{"compound": "orthorhombic Al₃OSn", "space_group": "Cmcm, orthorhombic", "method": "ML-DFT-r2SCAN", "reflectivity (633 nm) [%]": 67.6}
{"compound": "trigonal ordered Mg₀.₅Zn₀.₅Al₇", "space_group": "P3̄m1, trigonal", "method": "ML-DFT-r2SCAN", "reflectivity (633 nm) [%]": 90.7}
{"compound": "La2MgAg4Al3", "space_group": "P-4m2", "method": "ML-DFT-r2SCAN", "reflectivity (633 nm) [%]": 58.8}
{"compound": "orthorhombic Au₁₀CeGdPd₁₀Zn₄", "space_group": "Fmmm, orthorhombic", "method": "ML-DFT-r2SCAN", "reflectivity (633 nm) [%]": 59.3}